Machine-learning estimates, not calculations

ML-HSE06 gives the Na_i defect with Ga on the Al sublattice as its nearest neighbour in wurtzite AlN an equilibrium binding energy at mid-gap of 0.09 eV.
ML-HSE06 predicts that a complex of an empty O lattice site and the Ca_Si substitutional defect at nearest-neighbour separation in α-quartz SiO2 (remark: shallow levels aren't counted) has a ε(+1/0) − E_V of 2.09 eV.
ML-estimated r2SCAN predicts that Cr migration by the interstitial mechanism in BN [P63/mmc] (hexagonal, charge +3) has a diffusion barrier of 0.9 eV.
ML-estimated HSE06 gives F on Si's site next to N on Si's site in silicon a binding energy of the pair in charge state +2 of 2.96 eV.
surrogate r2SCAN predicts that the +4 state of C_i in tetragonal ZrO2 has a diffusion barrier of 1.39 eV.
surrogate HSE06 predicts that the V_O-N_i pair in monoclinic HfO2 has a complex binding energy with E_F at mid-gap of 2.39 eV.
estimated HSE06 gives substitutional Zn on the C site immediately neighbouring a vacancy left by a missing Si atom in 4H-SiC a neutral-state association energy of 4.33 eV.
ML-HSE06 predicts that an extra, interstitial nitrogen atom beside silicon substituting for arsenic in zinc-blende GaAs [F-43m] (remark: shallow levels aren't counted) has an energy of the -1/-2 transition below the conduction band bottom of 0.13 eV.
surrogate HSE06 predicts that interstitial Co next to interstitial K in periclase (MgO) has a pair binding energy at total charge +3 of -0.7 eV.
surrogate HSE06 predicts that the I_Te substitutional defect paired with La occupying one Cd site at nearest-neighbour distance in zinc-blende CdTe [F-43m] (remark: shallow levels aren't counted) has a transition level above valence band (+2/0) of 1.4 eV.
ML-estimated HSE06 gives the first-neighbour pair formed by Cd at a site normally held by Zn and one Ga atom in place of a host O atom in wurtzite ZnO [P63mc] a binding energy (positive if they attract) (Cd_Zn(0) + Ga_O(+1) → Cd_Zn–Ga_O(+1)) of 0.4 eV.
ML-r2SCAN predicts that the 0 state of diffusing S interstitials in zinc-blende GaSb has a migration barrier of 0.84 eV.
ML-HSE06 gives a nearest-neighbor pair of a S_Ge substitution and boron replacing a germanium atom in SiGe, ordered as zinc blende (the real alloy is random) (remark: shallow levels aren't counted) a transition level above valence band (+1/0) of 0.82 eV.
ML-estimated HSE06 gives a single Fe atom replacing Si in the first coordination shell of the Be-on-Si substitution in sinoite (Si2N2O) a defect-pair binding energy for Be_Si(0) + Fe_Si(0) → Be_Si–Fe_Si(0) of 0.84 eV.
ML-predicted HSE06 gives the Lu_Al-Si_Al complex in corundum (Al2O3) (remark: shallow levels aren't counted) a location of ε(-1/-3) above the valence band edge of 7.68 eV.
ML-predicted HSE06 gives Y_Ti–V_Ti pair in the -5 charge state in TiO2 (anatase) a kinetic barrier to long-range diffusion of 2.3 eV.
estimated r2SCAN predicts that the +2 state of interstitial Be atoms in GaP [F-43m] (zinc-blende) has a hopping barrier for long-range diffusion of 0.79 eV.
estimated HSE06 predicts that a B atom occupying a Ga site next to a Sb atom occupying a Ga site in β-Ga2O3 has an equilibrium binding energy at the conduction band's bottom of 0.49 eV.
ML-estimated HSE06 predicts that the Si-on-N substitution next to La on the Si sublattice in β-Si3N4 (remark: shallow levels aren't counted) has a E(+2/+1) − E_VBM of 1.75 eV.
ML-predicted r2SCAN gives vacancy-mediated Cl diffusion in La2O3 [P-3m1] (hexagonal, on O's site, paired with a vacancy of O, charge -1) a migration barrier of 2.66 eV.
ML-estimated r2SCAN predicts that the interstitial Ta atom with charge +1 in garnet Y3Al5O12 has a migration barrier of 1.02 eV.
surrogate HSE06 predicts that a complex of substitutional Ga on the P sublattice and Sr in place of one In atom in zinc-blende InP (remark: shallow levels aren't counted) has a ε(0/-1) referenced to the valence band edge of 0.98 eV.
ML-estimated HSE06 predicts that copper on the tungsten site next to substitutional silicon on the tungsten sublattice in 2H-WSe2 [P63/mmc] has a charge-conserving binding energy for Cu_W(-1) + Si_W(-1) → Cu_W–Si_W(-2) of 0.25 eV.
ML-HSE06 gives Be at an interstitial site immediately neighbouring one Ge atom in place of a host C atom in C [Fd-3m] a complex binding energy, Ge_C(0) + Be_i(0) → Ge_C–Be_i(0) of 0.07 eV.
ML-estimated r2SCAN predicts that vacancy-mediated Al diffusion in TiSi2 [Fddd] (C54, on Si's site, paired with a vacancy of Si) has a migration enthalpy of 1.06 eV.
ML-HSE06 gives a nearest-neighbor pair of an extra, interstitial Mn atom and a N atom occupying a Ge site in germanium (remark: shallow levels aren't counted) a location of ε(+1/0) above the valence band edge of 0.27 eV.
surrogate HSE06 gives the B_Ga-Ni_Ga complex in wurtzite GaN [P63mc] a binding energy for B_Ga(0) + Ni_Ga(0) → B_Ga–Ni_Ga(0) of 0.18 eV.
ML-estimated HSE06 predicts that substitutional Mg on the In sublattice paired with Si substituting for Ga in InGaZnO4 [P2/m] (an ordered alloy) has a binding energy (positive if they attract) (between neutral defects) of 2.86 eV.
ML-predicted r2SCAN gives Ga_i [+1] in GeO2 [P42/mnm] (rutile) a rate-limiting migration barrier of 0.49 eV.
estimated HSE06 predicts that the Ca_In-I_O complex in bixbyite In2O3 [Ia-3] (remark: shallow levels aren't counted) has a +2/0 thermodynamic level (from VBM) of 1.12 eV.
ML-HSE06 predicts that Ga on Sc's site next to interstitial Co in bixbyite Sc2O3 (remark: shallow levels aren't counted) has a 0/-1 level relative to the VBM of 4.86 eV.
ML-predicted HSE06 predicts that the Ni_i defect and Be occupying one Zn site on neighbouring sites in ZnTe [F-43m] has an energy released by the reaction Be_Zn(0) + Ni_i(0) → Be_Zn–Ni_i(0) of 0.18 eV.